Estimated by a model fitted to DFT

Pt (001) in contact with NiSi2 (111)
functional: ML-predicted r²SCAN+rVV10
remark: this method has passed no lab check, and failed one on pairs that react
W_sep: 4.39 J/m^2